crystal & symmetry & functional & predicted Eg [eV] \\
\hline
Ca3SbH12Pt2Rh & Cc & ML-r2SCANh & 1.9 \\